Estimates for ideal, clean interfaces

Task: estimate the ML-estimated r2SCAN+rVV10 result for P3121 GeO2(10-10) on Cmcm Ca3VN3(010).
Answer: work of separation 2.5 J/m²

Q: What does ML-estimated r2SCAN+rVV10 give for Pm-3m YAg(110) on Pm-3m TbZn(110)?
A: The work of separation is 2.35 J/m².